These calculated values have been blurred a little, so none is exact.

Question: For the O-doped Ru (101̄2) GB (interstitial site 1), what is the segregation energy normalized by the number of defects in approximate LDA (VASP, on a learned potential's structure, mesh ang: 32)? Answer: -1.9 eV.
Applied to a Ru (101̄3) GB with C segregated to interstices 1 and 3 and O to interstice 2, approximate r2SCAN (VASP, on a learned potential's structure, cutoff ev: 450, mesh ang: 32, semicore: True) gives the segregation energy normalized by the number of defects as -0.9 eV.
Method: approximate r2SCAN (Ansatz, on a learned potential's structure, mesh ang: 32); property: segregation energy normalized by the number of defects; structure: a Σ = 17 (530) CSL boundary in copper whose large-volume site is occupied by a substitutional sulfur impurity; value: -0.9 eV.
Evaluating the segregation energy normalized by the number of defects for a Σ11(113) grain boundary in rhodium, modeled in a 2-fold cell with silicon replacing the host atom at the small-volume site with approximate r2SCAN (VASP, on a learned potential's structure, coarse mesh) gives about -0.2 eV.
Our approximate r2SCAN (VASP, on a learned potential's structure, coarse mesh) estimate of the segregation energy normalized by the number of defects for the C-doped Mo Σ3(110) twist GB (interstitial site 2) is -1.10 eV.
For the segregation energy normalized by the number of defects of a Σ5(210) grain boundary in Ir with Si in hole 1, approximate r2SCAN (Ansatz, on a learned potential's structure, grain ang: 15, mesh ang: 48, relaxed ang: 10) yields about -1.6 eV.
Entry for the C-doped Ru (213̄0) GB (interstitial site 1): approximate LDA (Quantum ESPRESSO, on a learned potential's structure) segregation energy normalized by the number of defects = about -1.59 eV.
The table lists the approximate r2SCAN meta-GGA segregation energy normalized by the number of defects for a Ru (101̄2) grain boundary with S at interstitial site 1 and C at interstitial site 3 as -1.2 eV.
For a system consisting of the Σ9(114) Ir GB interstitially co-doped with P (position 1) and H (position 3), the approximate LDA (Quantum ESPRESSO, on a learned potential's structure) segregation energy normalized by the number of defects is about -1.26 eV.
Approximate HSE06 (Ansatz, on a learned potential's structure, coarse mesh) | a Σ3 twist (110) grain boundary in Mo with O in hole 1 | segregation energy normalized by the number of defects | about -1.80 eV
For the Cu Σ5(310) GB with S and O interstitials at sites 1 and 3, respectively, we find the approximate LDA (Quantum ESPRESSO, on a learned potential's structure) segregation energy normalized by the number of defects to be about -1.33 eV.
The approximate r2SCAN meta-GGA segregation energy normalized by the number of defects for a Σ3(112) grain boundary in Mo with S in hole 2 and S for its roomy atom, in a 3-fold cell is -0.5 eV.
The short answer is that the approximate r2SCAN (VASP, on a learned potential's structure, mesh ang: 32) segregation energy normalized by the number of defects for the W Σ17(530) GB with interstitial F (site 1), interstitial S (site 3) and a tight-site vacancy is -3.0 eV.
For a Σ5 twist (100) grain boundary in W with N in hole 2, we find the approximate r2SCAN (Ansatz, on a learned potential's structure, coarse mesh) segregation energy normalized by the number of defects to be about -3.38 eV.
For the segregation energy normalized by the number of defects of a Σ5(310) grain boundary in Mo with B at interstitial site 1 and C at interstitial site 2 (2-fold supercell), approximate r2SCAN (VASP, on a learned potential's structure, cutoff ev: 450, mesh ang: 32, semicore: True) yields about -2.6 eV.
Going by approximate r2SCAN (VASP, cutoff ev: 450, mesh ang: 32), the segregation energy normalized by the number of defects for a Σ27(115) CSL boundary in cobalt with B substituted for the tightly packed Co atom should be about -1.77 eV.
